ML-r2SCAN+rVV10 predicts that amorphous As29Si30Te41 (remark: a learned potential made the glass) has a Young modulus of 24 GPa.
ML-r²SCAN gives iridium dissolved at low concentration in bcc cobalt a solution energy relative to the elemental solute of 0.3 eV.
ML-HSE06+SOC predicts that the AlSb0.375As0.625/Mg0.4375Zn0.5625Se interface on a (110) GaAs0.625Sb0.375 substrate (remark: this method failed a lab check) has a conduction band offset Ec(second layer) − Ec(first layer) of -0.3 eV.
ML-r²SCAN gives a film of crystalline Zr3TiN4 on amorphous Al2O3, interfacial oxygen 4.5 nm⁻² (remark: a learned potential made the glass) an unrelaxed work of separation of 4.3 J/m².
ML-BEEF-vdW, on RPBE's structures gives a (011) slab of orthorhombic Ge3Pt (space group Fdd2) a ΔE_CO* (BEEF-vdW) of -0.5 eV.
ML-r²SCAN predicts that a neutral N vacancy in UZrN2 (space group R-3m) (N-rich) has a formation enthalpy of 4.3 eV.
ML-r2SCAN+rVV10 predicts that orthorhombic K3Mg4Be3P9O31 (space group P212121) has a bulk modulus B0 of 68 GPa.
ML-HSE gives triclinic Cu2InSbSe2S2 (space group P1) an optical permittivity ε_opt of 9.
an ML model of the study of adsorption in HSE06 (starting from r2SCAN's structures) gives a (10-1) slab of monoclinic Ba3TaGaSn4 (space group C2/m) an energy of hydrogen adsorption with the Heyd–Scuseria–Ernzerhof (HSE06) functional of -0.2 eV.
ML-r2SCAN and HSE06 gives monoclinic Hg2WMoO8 (space group Pc) an optical permittivity ε_opt of 4.6.
ML-r2SCAN+rVV10 with HSE06 band edges predicts that InP(110) [F-43m]/KNiF3(100) [Pm-3m] has a valence band offset Ev(film) − Ev(substrate) of 2.4 eV.
ML-r²SCAN predicts that Zr3Nb on amorphous Al2O3 (remark: a learned potential made the glass) has an unrelaxed work of separation of 3.7 J/m².
ML-r2SCAN+rVV10 gives amorphous Al0.43Hf0.32La0.19Ti0.06O1.69 (remark: a learned potential made the glass) a mass density of 6.1 g/cm^3.
ML-r2SCAN+rVV10 predicts that tetragonal HgGe2S4 (space group I4/m) has a CBM effective mass of 0.5 m₀.
ML-r2SCAN+rVV10 predicts that double-layer VRuSe4 (remark: this method failed a lab check) has a work of adhesion of 0.38 J/m².
ML-r²SCAN predicts that rhombohedral Ba24Ca7PbO32 (space group R3m) has a bulk modulus B0 of 76 GPa.